Surrogate-model predictions

formula; case; method; remark; result
4H-SiC; As substituting for Si paired with substitutional Mg on the Si sublattice; surrogate HSE06; shallow levels aren't counted; +1/0 thermodynamic level (from VBM) 0.31 eV
silicon; substitutional In on the Si site directly beside one Ag atom in place of a host Si atom; ML-estimated HSE06; -; binding energy of the pair in charge state +1 1.41 eV